{"compound": "phosphorus pentoxide (P4O10)", "space_group": "I-43m, #217", "system": "(110) slab", "method": "an ML model of the study of adsorption in HSE06+D4 (starting from r2SCAN's structures)", "energy change on hydrogen adsorption using the HSE06 hybrid functional with Grimme's D4 dispersion [eV]": 0.71}
{"compound": "Bi4InTi8Hf8As", "space_group": "P3m1, #156", "system": "(10-12) slab", "method": "ML-RPBE", "RPBE ΔE_ads(*H) [eV]": -1.08}
{"compound": "AlZnRh2", "space_group": "P4/mmm, #123", "system": "(100) slab", "method": "ML-RPBE", "RPBE ΔE_ads(*H) [eV]": -0.40}
{"compound": "Ir9Y2P6", "space_group": "P6/mmm, #191", "system": "(0001) slab", "method": "an ML model of the study of adsorption in HSE06+D4 (starting from r2SCAN's structures)", "energy change on oxygen adsorption using the HSE06 hybrid functional with Grimme's D4 dispersion [eV]": -0.23}
{"compound": "ZrInS2", "space_group": "P-3m1, #164", "system": "(10-10) slab", "method": "ML-r2SCAN meta-GGA", "ΔE_F* (r2SCAN) [eV]": -1.55}
{"compound": "Zr4Ru2In5", "space_group": "P2/m", "system": "(001) surface", "method": "ML-RPBE", "RPBE adsorption energy of NH [eV]": -0.58}
{"compound": "BiSbTe2S", "space_group": "R3m, #160", "system": "(11-20) slab", "method": "ML-r2SCAN meta-GGA", "ΔE_N* (r2SCAN) [eV]": 1.79}
{"compound": "BiSn2Ga", "space_group": "I-42d, #122", "system": "(110) slab", "method": "ML-r2SCAN meta-GGA", "r²SCAN adsorption energy of COOH [eV]": -0.42}
{"compound": "Ba2WO5", "space_group": "C2/m", "system": "(110) surface", "method": "an ML model of the study of adsorption in HSE06 (starting from r2SCAN's structures)", "energy of adsorption of CO from the Heyd–Scuseria–Ernzerhof (HSE06) functional [eV]": -0.37}
{"compound": "IrCrTi2", "space_group": "Fm-3m, #225", "system": "(110) slab", "method": "ML-r2SCAN meta-GGA", "ΔE_H* (r2SCAN) [eV]": -1.19}
{"compound": "Ni6GeO2", "space_group": "P-62m, #189", "system": "(21-31) slab", "method": "ML-RPBE", "RPBE ΔE_ads(*C) [eV]": 1.80}
{"compound": "Ta4C3B", "space_group": "R-3m, #166", "system": "(01-18) slab", "method": "ML-BEEF-vdW, on RPBE's structures", "BEEF-vdW hydrogen adsorption energy E_ads [eV]": -0.25}
{"compound": "CuMn", "space_group": "Pm-3m, #221", "system": "(110) slab", "method": "ML-r2SCAN meta-GGA", "r²SCAN adsorption energy of NH3 [eV]": -0.79}
{"compound": "Cr3ZrSb2", "space_group": "P63/mmc, #194", "system": "(10-11) slab", "method": "ML-RPBE", "RPBE adsorption energy of OH [eV]": -1.38}
{"compound": "AlNi6Te2", "space_group": "Cmmm, #65", "system": "(010) slab", "method": "ML-BEEF-vdW, on RPBE's structures", "BEEF-vdW hydrogen adsorption energy E_ads [eV]": -0.05}
{"compound": "Zr4Rh", "space_group": "I4/mmm", "system": "(110) surface", "method": "ML-RPBE", "RPBE ΔE_ads(*O) [eV]": -3.04}
{"compound": "Zn6Cu6Ca", "space_group": "Immm, #71", "system": "(010) slab", "method": "ML-RPBE", "RPBE ΔE_ads(*C) [eV]": 3.16}
{"compound": "V4TiZr2Hf2N12", "space_group": "P2, #3", "system": "(20-1) slab", "method": "ML-RPBE", "RPBE ΔE_ads(*H) [eV]": -0.67}
{"compound": "GaPt5As", "space_group": "P4/mmm, #123", "system": "(001) slab", "method": "ML-RPBE", "RPBE ΔE_ads(*H) [eV]": -0.38}
{"compound": "C6H4Ag2N4", "space_group": "P21/c", "system": "(100) surface", "method": "ML-r2SCAN meta-GGA", "ΔE_F* (r2SCAN) [eV]": 0.57}
{"compound": "Ir2AlO6", "space_group": "P321, #150", "system": "(10-10) slab", "method": "ML-RPBE", "RPBE ΔE_ads(*Cl) [eV]": -0.31}
{"compound": "MoAs2", "space_group": "Cmc21", "system": "(010) surface", "method": "ML-r2SCAN meta-GGA", "r²SCAN adsorption energy of CO [eV]": -1.21}
{"compound": "Nb2V5Pd2N6", "space_group": "P3m1, #156", "system": "(0001) slab", "method": "an ML model of the study of adsorption in HSE06 (starting from r2SCAN+rVV10's structures)", "Ead of H using HSE06 [eV]": -0.42}
{"compound": "Sc3Rh3S16", "space_group": "Pmma", "system": "(001) surface", "method": "an ML model of the study of adsorption in HSE06+D4 (starting from r2SCAN's structures)", "energy change on oxygen adsorption using the HSE06 hybrid functional with Grimme's D4 dispersion [eV]": 1.91}